Crystal  Space group  Case  Functional  Remark  Transition level above valence band (+1/0) [eV]
PtS2  R-3m  P on S's site  ML-r2SCAN+rVV10 with HSE06 band edges  further charges may be stable  0.35